A fitted model's guesses (not calculations):

With ML-r2SCAN with HSE06 band edges, we obtain for a Nb3In/GaN(0001) Schottky contact (remark: this method failed a lab check) a Schottky barrier Φp of 2.5 eV.

With ML-r2SCAN, we obtain for Zn3Pt4Ta (space group #123) an unscreened Drude plasma frequency ħω_p of 6.0 eV.

With ML-r2SCAN, we obtain for Al2Co20Cu15Ge3Mo10 (space group #12) a C_abs/V of a small sphere in water (700–1350 nm) of 3.4 μm²/μm³.

Calculations on ZrTi2CoN5 (space group #8) with ML-r2SCAN yield a largest atom-resolved magnetic moment of 1.7 μ_B.

Calculations on Pd7Cu7GaIn7 (space group #129) with ML-r2SCAN yield a SOC-corrected cohesive energy of 3.7 eV per atom.

With ML-r2SCAN, we obtain for Rh4AgRu5 (space group C2/m) a calculated density of 12 g/cm³.

Calculations on Ir2La2Mg (space group #127) with ML-r2SCAN yield an unscreened Drude plasma frequency ħω_p of 2.6 eV.

With ML-r2SCAN+rVV10, we obtain for IrYB2 (space group #38) a largest atom-resolved magnetic moment of 0.10 μ_B.

With ML-r2SCAN+U, we obtain for WCrF6 (space group #148) a vib. free energy (50 K) of 56 meV per atom.

Calculations on Ba4PdGa3 (space group Pmm2) with ML-r2SCAN yield a vt of 1.3 km/s.

With ML-r2SCAN+U, we obtain for W3K6Br5Cl10O3 (space group #15) a vib. free energy (200 K) of -1 meV per atom.

With ML-HSEsol, we obtain for SrLaNaTeO6 (space group #7) a predicted smallest direct gap of 5.5 eV.

Calculations on ZnMg2Ba2 (space group #15) with ML-r2SCAN yield a fraction of incident sunlight absorbed by an opaque specimen of 38 %.

Calculations on IrLa3O2Ge3 (space group #189) with ML-r2SCAN yield an electronic density of states at the Fermi level N(EF) of 0.35 per eV per atom.

With ML-r2SCAN+rVV10, we obtain for CuZnBa4 (space group #123) a spin polarisation at the Fermi level of -2 %.

With ML-r2SCAN, we obtain for RaAgCrSe3 (space group P21/m) a predicted derivative of the band gap with respect to ln V of -1.3 eV.